Estimates from a network trained on simulations for real and hypothetical materials (not calculations)

[ML-r2SCAN meta-GGA] hexagonal Ca3La3(GaO3)5 (P63mc): effective mass (holes) = 5 m_e
[ML-RPBE] tetragonal TaFePa2 (I4/mmm), (211) surface plane: energy of oxygen adsorption with the revised Perdew–Burke–Ernzerhof (RPBE) functional = -2.5 eV
[ML-r2SCAN+rVV10 with HSE06 band edges] R-3m CdCN2(11-20) on P63mc InN(11-20): ΔEv (CdCN2 relative to InN) = -0.2 eV
[ML-r2SCAN meta-GGA] Ag, dilute Ta impurity: solution energy referenced to the solute's elemental chemical potential = 2.2 eV